These calculated values have been blurred a little, so none is exact

w-AlN, nearest-neighbor pair of Ga replacing an Al atom and substitutional C on the N sublattice by approximate HSE06 (remark: C_N–Ga_Al(+5) may not be converged; C_N(+5) may not be converged) -> fixed-charge binding energy for C_N(+5) + Ga_Al(0) → C_N–Ga_Al(+5) 0.89 eV
4H-SiC, Ge_Si-C_i pair by approximate HSE06 -> binding energy (positive if they attract) (Ge_Si(0) + C_i(0) → Ge_Si–C_i(0)) 0.34 eV
alpha-quartz GeO2 (P3121), nearest-neighbour configuration of substitutional Al on the Ge site and N occupying one O site by approximate HSE06 -> transition level for 0/-1 relative to the VBM 3.05 eV
wurtzite GaN, 1NN complex of Be on the Ga sublattice with substitutional Be on the Ga site by approximate HSE06 (remark: the host may rearrange around Be_Ga–Be_Ga(+1)) -> binding energy of the pair in charge state +1 1.43 eV
α-quartz SiO2 (P3221), Mg on Si's site next to interstitial Cu by approximate HSE06 (remark: the host may rearrange around Mg_Si–Cu_i(-3); Mg_Si–Cu_i(-3) may not be converged; Mg_Si–Cu_i can rearrange into a lower defect) -> ε(-1/-3) above the valence band maximum 7.23 eV
Ge, Be interstitial in charge state +2, diamond-cubic by approximate r2SCAN -> migration enthalpy (in all three dimensions) 0.06 eV
monoclinic HfO2, Mg_Hf substitution next to a F interstitial by approximate HSE06 (remark: Mg_Hf–F_i can rearrange into a lower defect; F_i can rearrange into a lower defect) -> binding energy (positive if they attract) (Fermi level at mid-gap) -0.32 eV
cubic BAs (F-43m), 1NN complex of the As vacancy with H at an interstitial site by approximate HSE06 (remark: v_As–H_i(-1) can rearrange into a lower defect; v_As–H_i can rearrange into a lower defect; v_As(-1) can rearrange into a lower defect) -> complex binding energy with E_F at the conduction band's bottom 2.53 eV
diamond (C), one Mg atom in place of a host C atom and a single C interstitial on neighbouring sites by approximate HSE06 (remark: Mg_C–C_i(+2) has rearranged away from the named sites; Mg_C–C_i(+1) has rearranged away from the named sites) -> thermodynamic +2/+1 level above the valence band 2.66 eV
h-BN, C_B-V_N pair by approximate HSE06 (remark: C_B–v_N can rearrange into a lower defect) -> binding energy (positive if they attract) (C_B(0) + v_N(0) → C_B–v_N(0)) 1.75 eV
silicon, Pt on Si's site next to interstitial H by approximate HSE06 -> position of the 0/-1 level above the VBM 0.94 eV
litharge-type SnO, C interstitial, q = -2 by approximate HSE06 (remark: In r2SCAN a form with the displaced host atom further from the guest, or the host further rearranged, lies up to 0.8 eV below the lowest compact form) -> migration barrier (within the (0 0 1) plane) 1.32 eV